Rough figures, taken from calculations and perturbed at random.

For Fe_i-Al_Si in Si (remark: at or just beyond a band edge in HSE06), the transition level ε(0/-1) measured from the VBM expected from approximate r2SCAN is about 0.3 eV.
The approximate PBE0 number for the transition level ε(+2/+1) measured from the VBM of Mg_Si-C_Si in quartz (SiO2) (P3_221) (remark: C_Si–Mg_Si(+2) can rearrange into a lower defect; the host may rearrange around C_Si–Mg_Si(+2); the host may rearrange around C_Si–Mg_Si(+1); C_Si–Mg_Si can rearrange into a lower defect) is 0.68 eV.
Approximate HSE06 puts the transition level ε(+4/+2) measured from the VBM for the N_O defect in cubic Y2O3 at 0.82 eV.
The table lists the approximate r2SCAN transition level ε(0/-2) measured from the VBM for N_O-F_O in sinoite (Si2N2O) (remark: F_O–N_O(-2) has rearranged away from the named sites) as about 3.22 eV.
For the transition level ε(0/-1) measured from the VBM of Ti on Hf's site in HfZrO4 (Pc, an ordered alloy), approximate HSE06 yields 3.93 eV.
Applied to N_O-N_O in low quartz (SiO2) (remark: the host may rearrange around N_O–N_O(0); N_O–N_O(0) may not be converged), approximate PBE0 gives the transition level ε(0/-1) measured from the VBM as about 4.73 eV.
The approximate HSE06 prediction for the transition level ε(+2/0) measured from the VBM of Mg_Hf-La_Hf in m-HfO2 (remark: the host may rearrange around La_Hf–Mg_Hf(+2); the host may rearrange around La_Hf–Mg_Hf(0)) is about 0.49 eV.
Next is Ca_Hf-C_O in monoclinic HfO2 (P2_1/c) (remark: the host may rearrange around C_O–Ca_Hf(+1)), where approximate HSE06 puts the transition level ε(+1/0) measured from the VBM at 3.51 eV.
If you need the transition level ε(-2/-3) measured from the VBM for C on Si's site next to interstitial F in α-quartz SiO2 (P3221) (remark: some electrons of C_Si–F_i(-3) may be the host's own; C_Si–F_i(-3) may not be converged; C_Si–F_i can rearrange into a lower defect), approximate PBE0 gives 7.8 eV.
We report the approximate PBE0 transition level ε(-1/-3) measured from the VBM for Li_i-Ba_Hf in m-HfO2 (remark: at or just beyond a band edge in HSE06) as 5.77 eV.
Note that the approximate r2SCAN transition level ε(+5/+3) measured from the VBM for F_O-C_O in bixbyite In2O3 (Ia-3) (remark: the host may rearrange around C_O–F_O(+5); C_O–F_O(+5) may not be converged) is 0.8 eV.
For Y_Hf-N_O in hafnium zirconium oxide (HfZrO4) (Pc, compositionally ordered alloy) (remark: N_O–Y_Hf(+1) is lower with its parts further apart), the approximate PBE0 transition level ε(+2/+1) measured from the VBM is about 2.1 eV.
